* (210)-oriented cubic CoTi surface (Pm-3m): ML-r2SCAN work function 3.88 eV
* Cu2CdSiS4 (Pmn21), Mg on Cu's site: ML-HSE06 (remark: further charges may be stable) transition level above valence band (+1/0) 2.29 eV
* B1 NaI (100)/tetragonal AlInP2 (100) [zincblende (110)] interface: ML-r2SCAN+rVV10 (remark: this method failed a lab check) work of separation 0.28 J/m²
* (10-1)-oriented monoclinic TeSO4 surface (Cc), from the bulk band edges: ML-HSE06 ionization energy 7.64 eV
* Y12MgIn5 (C2/m): ML-r2SCAN formation energy -0.37 eV per atom
* amorphous SiO2/HfO2 interface modified by an oxide layer of 75 at.% Y and 25 at.% Yb on a cation basis: ML-r2SCAN (remark: a learned potential made the glass; this method failed a lab check; the HfO2 is largely crystalline) threshold shift -0.365 V
* (120)-oriented monoclinic TiGa2MgO6 surface (P2/c), from the bulk band edges: ML-HSE06 ionization energy 8.41 eV
* orthorhombic NiSr3As2O9 (Cmce): ML-r2SCANh static dielectric constant 18.3
* hexagonal CaNaSb (P6_3/mmc): ML-r2SCAN (remark: without LO-TO splitting) highest zone-center phonon 222 cm⁻¹
* orthorhombic Sn3Ga4Ca4O16 (Pbam), 300 K: ML-r2SCAN+U isotopically pure lattice thermal conductivity 3.7 W/(m K)
* cubic Laves phase YPt2 (100)/rutile IrO2 (100) interface: ML-r2SCAN+rVV10 (remark: this method failed a lab check) work of separation 3.95 J/m²
* BaC3F (P21/m): ML-r2SCAN+D4 shear modulus 52 GPa